{"compound": "Ac₂NI₂Cl", "space_group": "Ibam", "method": "ML-r2SCAN+rVV10", "effective hole mass [m₀]": 1.7}
{"compound": "C₄H₅DyN₂O₇Se", "space_group": "P2₁/c", "method": "ML-r2SCAN+rVV10", "effective hole mass [m₀]": 7}
{"compound": "Cs₂NbS₂Br₄", "space_group": "I4/mmm", "method": "ML-r2SCAN+rVV10", "effective hole mass [m₀]": 2.4}
{"compound": "Ag₂PdF₆", "space_group": "P4₂/mnm", "method": "ML-r2SCAN", "effective hole mass [m₀]": 4}